Predictions of a model fitted to DFT for real and hypothetical materials (not calculations):

When BiCaS₂F [P4/nmm, no. 129] is calculated with ML-rev-vdW-DF2, the formation enthalpy is -1.90 eV per atom.

We ran ML-r²SCAN on SbNb₄N₅ [P4/mmm, no. 123] and found that its formation enthalpy is -0.83 eV per atom.

When In₅Sc₄Sr [P4/mmm, no. 123] is calculated with ML-r²SCAN, the formation enthalpy is -0.49 eV per atom.

When Al₃Pd [Pm3̄m, no. 221] is calculated with ML-r²SCAN, the formation enthalpy is -0.38 eV per atom.